ML-r2SCAN+rVV10 predicts that monoclinic Nd3S2Cl5 (space group P2_1/c, #14) has a K_0 of 54 GPa.